# Properties predicted by machine learning for known or invented materials (not first-principles results)

NaPI4 (space group C2/m, #12); ML-r²SCAN+rVV10; atomization energy per atom: 2.21 eV atom⁻¹
La8Mn3B2O21 (space group P-6m2, #187); ML-DFT (r2SCAN); atomization energy per atom: 6.56 eV atom⁻¹